Machine-learning estimates for real and hypothetical materials.

Calculations on melt-quenched amorphous Si0.77Al0.18Ta0.05O1.94 with ML-DFT-HSE06 (remark: a learned potential made the glass) yield a predicted energy gap including band tails of 5.59 eV.
With ML-DFT-r2SCAN, we obtain for amorphous Si97Sr3 oxide (remark: a learned potential made the glass) a predicted energy gap including band tails of 4.87 eV.
With ML-DFT-HSE06, we obtain for melt-quenched amorphous Sb0.08Se0.92 (remark: a learned potential made the glass) a predicted E_g (without band tails) of 1.93 eV.
With ML-DFT-HSE06, we obtain for melt-quenched amorphous Ge0.19Si0.17As0.28S0.36 (remark: a learned potential made the glass) a predicted E_g (without band tails) of 2.11 eV.
With ML-DFT-HSE06, we obtain for melt-quenched amorphous Ge0.22As0.39Te0.1Se0.29 (remark: a learned potential made the glass) a predicted E_g (without band tails) of 1.71 eV.
Calculations on melt-quenched amorphous Ge0.29As0.06Se0.65 with ML-DFT-HSE06 (remark: a learned potential made the glass) yield a predicted E_g (without band tails) of 2.23 eV.
Calculations on melt-quenched amorphous Ti0.48Ta0.28Si0.24O2.14 with ML-DFT-r2SCAN (remark: a learned potential made the glass) yield a predicted energy gap including band tails of 3.12 eV.
With ML-DFT-r2SCAN, we obtain for melt-quenched amorphous Si0.79Y0.12Ti0.09O1.94 (remark: a learned potential made the glass) a predicted energy gap including band tails of 3.62 eV.
With ML-DFT-HSE06, we obtain for melt-quenched amorphous Ge0.28Si0.04Se0.68 (remark: a learned potential made the glass) a predicted E_g (without band tails) of 2.31 eV.
With ML-DFT-r2SCAN, we obtain for melt-quenched amorphous magnesium silicon oxynitride (Si/(Mg+Si) = 0.43, N/(N+O) = 0.21) (remark: a learned potential made the glass) a predicted energy gap including band tails of 3.29 eV.
Calculations on amorphous As44Se56 with ML-DFT-HSE06 (remark: a learned potential made the glass) yield a predicted E_g (without band tails) of 2.16 eV.
With ML-DFT-HSE06, we obtain for melt-quenched amorphous Si0.5Sr0.26Mg0.13Ta0.11O1.67 (remark: a learned potential made the glass) a predicted energy gap including band tails of 5.36 eV.
With ML-DFT-HSE06, we obtain for amorphous Si66Sc34 oxynitride with 39% N (remark: a learned potential made the glass) a predicted energy gap including band tails of 4.16 eV.
With ML-DFT-HSE06, we obtain for amorphous Sb19Ge7Se32Te42 (remark: a learned potential made the glass) a predicted E_g (without band tails) of 1.43 eV.
Calculations on amorphous Ge66Sc25La9 oxide with ML-DFT-HSE06 (remark: a learned potential made the glass) yield a predicted energy gap including band tails of 4.87 eV.
With ML-DFT-HSE06, we obtain for melt-quenched amorphous silicon yttrium oxynitride (Y/(Si+Y) = 0.2, N/(N+O) = 0.26) (remark: a learned potential made the glass) a predicted energy gap including band tails of 4.69 eV.